Machine-learning estimates, not calculations

{"compound": "monoclinic hafnium(IV) oxide", "space_group": "P21/c", "system": "N–N complex (N_O–N_i)", "method": "estimated HSE", "remark": "shallow levels aren't counted", "(2−/4−) CTL above the VBM [eV]": 4}
{"compound": "4H-SiC", "space_group": "P63mc", "system": "Ag on Si's site next to Sc on Si's site", "method": "ML-HSE", "remark": "shallow levels aren't counted", "(3−/4−) CTL above the VBM [eV]": 2.92}